Sc2ZrTe2 (I4/mmm), (4 1 1) facet
functional: ML-r2SCAN
WF: 3.36 eV

HfZrN (Imma), (110) surface
functional: ML-PBEsol
WF: 3.51 eV

CaHf8V4O12 (P-1), (011) surface
functional: ML-r2SCAN
WF: 3.06 eV

SrIn (Cmcm), (0 1 1) facet
functional: ML-r2SCAN
WF: 2.96 eV